Machine-learning estimates, not calculations

1. Fd-3m LaMg2(111) on Im-3m Cr(110): surrogate r2SCAN+rVV10 work of separation 2.51 J m-2
2. P63/mmc Ti(0001) on Imm2 Cu2SnTe3(101): surrogate r2SCAN+rVV10 work of separation 2.61 J m-2